Estimates for ideal, clean interfaces

β-ZrMo₂O₈(001) with a trigonal Si₃N₄(101̄0) overlayer by estimated r2SCAN+rVV10 → work of separation 1.43 J/m²
Imma BaAg2(011) on Fd-3m LaMg2(100) by estimated r2SCAN+rVV10 → work of separation 1.23 J/m²